Estimates, from a fitted model

For each compound: ML-estimated elastic constant C12 [GPa]; ML-estimated Debye temperature Θ_D [kelvins]; ML-estimated thermal conductivity [W/(m K)]; ML-estimated highest phonon frequency [cm⁻¹]; ML-estimated enthalpy of formation ΔH_f [eV/atom]
ordered Cs<sub>0.5</sub>K<sub>0.5</sub>Cl is 7.9 180 1.38 140 -2.28
Ba2 F2 O1 is 48.1 260 2.04 280 -3.65
Ba5 O9 Pt2 is 73 290 1.71 630 -2.26
Ca3 Nb1 Nd1 O13 Si3 is 69 530 1.64 1000 -3.33
Co1 Ge2 Mg3 Y3 is 36.0 360 2.83 290 -0.58
F6 Rb2 Ti1 is 17.9 250 1.65 640 -3.44
SiPd<sub>0.7</sub>Mn<sub>0.3</sub> is 111 400 6.5 410 -0.49
Li<sub>1.94</sub>Mg<sub>1.4994</sub>Cd<sub>0.0306</sub>Ag<sub>0.53</sub> (space group F-43m, cubic) is 21.1 320 86 330 -0.11